Calculated results with some random noise added

Within approximate hybrid DFT (HSE06), the N_O–B_Si complex in alpha-quartz silicon(IV) oxide (remark: B_Si–N_O(+2) has rearranged away from the named sites; the host may rearrange around B_Si–N_O(+2)) is found to have a binding energy (positive if they attract) (B_Si(+1) + N_O(+1) → B_Si–N_O(+2)) of 3.04 eV.